Output of a DFT surrogate for possibly hypothetical materials:

SeAu6Al [I4/mmm]; ML-r2SCAN meta-GGA; plasma frequency: 5.08 eV
double-layer TlSiTe₃; ML-r2SCAN+rVV10 (remark: this method failed a lab check); work of separation: 0.307 J/m²
Bi₂Te₄O₁₁ (100) surface [C2/c], from the bulk band edges; ML-HSE06 hybrid DFT; ionization potential: 6.36 eV
zinc silicon arsenide (111) surface [C222], from the bulk band edges; ML-r2SCAN+rVV10; ionization potential: 5.12 eV
CoSn2Si2 [P1], (12-1) surface; ML-r2SCAN meta-GGA; adsorption energy of O by r2SCAN: -0.79 eV
MgHgSi2P4 [I-4]; ML-r2SCAN meta-GGA; electronic permittivity by r2SCAN: 9.6
YAuSi [P6₃/mmc], neutral Au-site vacancy, Au-rich conditions; ML-r2SCAN meta-GGA; formation energy: 2.00 eV
LiCoN [Pmma]; ML-r2SCAN meta-GGA; plasma frequency: 2.16 eV
IrTl on amorphous ZrO2; ML-r2SCAN meta-GGA (remark: a learned potential made the glass; this method failed a lab check); effective work function: 4.07 eV
ZnSnO₄ [I-4]; ML-HSE06 hybrid DFT; formation energy: -0.94 eV per atom
amorphous Ge12Si13Te75; ML-r2SCAN+D3 (remark: a learned potential made the glass); estimated gap without tail states: 1.03 eV
amorphous Al75Mo21Y4 oxide; ML-r2SCAN with HSE06's shift (remark: a learned potential made the glass; this method failed a lab check); estimated Tauc gap: 4.03 eV
GaAs0.1875Sb0.8125/In0.5Al0.5As on In0.5Al0.5As(001); ML-HSE06+SOC (remark: this method failed a lab check); hole barrier from the first layer into the second: 1.00 eV
ZrWMoO8 [P3m1], O vacancy, in the growth that favours it most; ML-r2SCAN with HSE06 band edges (remark: further charges may be stable); formation energy with Fermi level in mid gap: 0.79 eV
Ho₂FeGe₆ [Amm2]; ML-r2SCAN meta-GGA; resistivity at 300 K: 61 μΩ cm
P4/nmm LaCuOS(001) on P-3m1 SrMg2As2(0001); ML-r2SCAN+rVV10 with HSE06 band edges; valence offset (film less substrate): -0.32 eV